{"formula": "GaAs0.1875Sb0.8125/Zn0.25Cd0.3125Mg0.4375S0.75Se0.25, coherently strained to (001)-oriented GaSb", "xc": "ML-HSE06+SOC", "remark": "this method failed a lab check", "valence band offset of GaAs0.1875Sb0.8125 with respect to Zn0.25Cd0.3125Mg0.4375S0.75Se0.25 [eV]": 1.89}
{"formula": "In0.0625Al0.75Ga0.1875Sb/AlAs0.4375Sb0.5625 on InP(001)", "xc": "ML-HSE06+SOC", "remark": "this method failed a lab check", "valence band offset of In0.0625Al0.75Ga0.1875Sb with respect to AlAs0.4375Sb0.5625 [eV]": 0.58}
{"formula": "InAs0.875P0.125/In0.0625Al0.9375As on InP(001)", "xc": "ML-HSE06+SOC", "remark": "this method failed a lab check", "valence band offset of InAs0.875P0.125 with respect to In0.0625Al0.9375As [eV]": 0.43}
{"formula": "Al0.5625Ga0.4375As/Al0.8125Ga0.1875As0.3125P0.6875, coherently strained to (110)-oriented GaAs", "xc": "ML-HSE06+SOC", "remark": "this method failed a lab check", "valence band offset of Al0.5625Ga0.4375As with respect to Al0.8125Ga0.1875As0.3125P0.6875 [eV]": 0.37}
{"formula": "InAs0.9375P0.0625/Zn0.5Cd0.5Se on AlAs0.25Sb0.75(001)", "xc": "ML-HSE06+SOC", "remark": "this method failed a lab check", "valence band offset of InAs0.9375P0.0625 with respect to Zn0.5Cd0.5Se [eV]": 0.72}
{"formula": "AlAs0.25P0.75/Si0.625Ge0.375, coherently strained to (110)-oriented Ge", "xc": "ML-HSE06+SOC", "remark": "this method failed a lab check", "valence band offset of AlAs0.25P0.75 with respect to Si0.625Ge0.375 [eV]": -1.00}
{"formula": "In0.4375Al0.5625As/AlAs0.4375Sb0.5625 on InP(001)", "xc": "ML-HSE06+SOC", "remark": "this method failed a lab check", "valence band offset of In0.4375Al0.5625As with respect to AlAs0.4375Sb0.5625 [eV]": -0.36}
{"formula": "In0.6875Ga0.3125As/CdSe0.75Te0.25, coherently strained to (110)-oriented GaSb", "xc": "ML-HSE06+SOC", "remark": "this method failed a lab check", "valence band offset of In0.6875Ga0.3125As with respect to CdSe0.75Te0.25 [eV]": 0.52}
{"formula": "AlP0.375Sb0.625/CdS0.625Se0.375, coherently strained to (110)-oriented InP", "xc": "ML-HSE06+SOC", "remark": "this method failed a lab check", "valence band offset of AlP0.375Sb0.625 with respect to CdS0.625Se0.375 [eV]": 1.27}
{"formula": "GaAs0.25P0.75/AlP on AlAs(001)", "xc": "ML-HSE06+SOC", "remark": "this method failed a lab check", "valence band offset of GaAs0.25P0.75 with respect to AlP [eV]": 0.70}
{"formula": "Hg0.6875Cd0.3125Te/In0.5625Al0.4375Sb, coherently strained to (001)-oriented InSb", "xc": "ML-HSE06+SOC", "remark": "this method failed a lab check", "valence band offset of Hg0.6875Cd0.3125Te with respect to In0.5625Al0.4375Sb [eV]": -0.14}
{"formula": "GaAs0.25P0.75/GaAs0.0625P0.9375 on GaAs(001)", "xc": "ML-HSE06+SOC", "remark": "this method failed a lab check", "valence band offset of GaAs0.25P0.75 with respect to GaAs0.0625P0.9375 [eV]": 0.05}
{"formula": "Al0.4375Ga0.5625As0.9375Sb0.0625/InP, coherently strained to (001)-oriented AlAs0.375Sb0.625", "xc": "ML-HSE06+SOC", "remark": "this method failed a lab check", "valence band offset of Al0.4375Ga0.5625As0.9375Sb0.0625 with respect to InP [eV]": 0.44}
{"formula": "Cd0.3125Mg0.6875S/In0.375Al0.3125Ga0.3125P, coherently strained to (001)-oriented GaAs", "xc": "ML-HSE06+SOC", "remark": "this method failed a lab check", "valence band offset of Cd0.3125Mg0.6875S with respect to In0.375Al0.3125Ga0.3125P [eV]": -1.53}
{"formula": "Al0.5Ga0.5N/In0.0625Al0.4375Ga0.5N on GaN(0001)", "xc": "ML-HSE06+SOC", "remark": "this method failed a lab check", "valence band offset of Al0.5Ga0.5N with respect to In0.0625Al0.4375Ga0.5N [eV]": -0.09}
{"formula": "AlAs0.5625P0.4375/GaAs0.9375P0.0625, coherently strained to (110)-oriented GaAs", "xc": "ML-HSE06+SOC", "remark": "this method failed a lab check", "valence band offset of AlAs0.5625P0.4375 with respect to GaAs0.9375P0.0625 [eV]": -0.71}